Surrogate-model predictions

We ran surrogate r2SCAN+rVV10 on cubic V3Sb (110) with a cubic LaH2 (111) overlayer and found that its W_sep is 2.44 J m⁻².
We ran surrogate r2SCAN+rVV10 on Fm-3m Au(110) on I4/mmm KrF2(112) (remark: this method failed a lab check: work of separation) and found that its W_sep is 1.06 J m⁻².